Estimates from a network trained on simulations for known or invented materials (not calculations):

With ML-DFT (r2SCAN), we obtain for LaScZn6 [P4/mmm] an interband ε$_2$ at 1 eV of 30. With ML-DFT (r2SCAN), we obtain for CuAuSn3 [P-1] an interband ε$_2$ at 1 eV of 63. With ML-DFT (r2SCAN), we obtain for Hf2TiZnN [P4/mmm] an interband ε$_2$ at 1 eV of 23. With ML-DFT (r2SCAN), we obtain for orthorhombic Hf$_8$Co$_3$Pd [#21] an interband ε$_2$ at 1 eV of 48. With ML-DFT (r2SCAN), we obtain for tetragonal Hf$_4$Zr$_4$AlZn$_7$Ga$_2$Pd$_{14}$ [#119] an interband ε$_2$ at 1 eV of 32. With ML-DFT (r2SCAN), we obtain for tetragonal TiGa$_3$Ag$_4$Pd [#123] an interband ε$_2$ at 1 eV of 42. With ML-DFT (r2SCAN), we obtain for GeNi5Bi2 [Immm] an interband ε$_2$ at 1 eV of 43. With ML-DFT (r2SCAN), we obtain for cubic Y$_2$Rh [#225] an interband ε$_2$ at 1 eV of 25.